Rough figures, taken from calculations and perturbed at random

| Crystal | Space group | Case | Functional | Remark | Result |
|---|---|---|---|---|---|
| o-HfO2 | Pca21 | interstitial H next to interstitial O | approximate HSE06 | - | neutral binding energy 2.73 eV |
| 4H-silicon carbide | P6_3mc, No. 186 | interstitial vanadium diffusion, net charge 0, unpaired electrons: 1 | approximate DFT-HSE06 | The lowest form's or the saddle's largest moves, in the smaller cell and then in HSE06, add up to over 0.8 Å, so HSE06's value is less sure | migration energy in the (0 0 1) plane 3.33 eV |
| c-Si | - | hydrogen interstitial next to an extra, interstitial hydrogen atom | approximate HSE06 | - | complex binding energy with E_F at the conduction band's bottom 1.13 eV |
| wurtzite GaN | - | vacancy-mediated La_Ga (V_Ga partner) in the -3 charge state | approximate r2SCAN | - | migration enthalpy (within the (0 0 1) plane) 2.6 eV |